Calculated results with some random noise added

| crystal | symmetry | case | functional | result |
|---|---|---|---|---|
| zircon-type ZrSiO4 | - | substitutional F on the O site neighboring an interstitial H atom | approximate DFT-HSE06 | transition level below conduction band (-1/-2) 0.48 eV |
| HfSiO4 | I41/amd | substitutional La on the Hf site neighboring substitutional Ti on the Hf site | approximate DFT-HSE06 | transition level below conduction band (0/-1) 6.61 eV |
| low quartz (SiO2) | - | substitutional F on the O site neighboring an interstitial H atom | approximate DFT-HSE06 | transition level below conduction band (0/-2) 0.78 eV |
| polar orthorhombic HfO2 | Pca21 | substitutional Si on the Hf site neighboring substitutional Ta on the Hf site | approximate DFT-HSE06 | transition level below conduction band (-1/-2) 1.19 eV |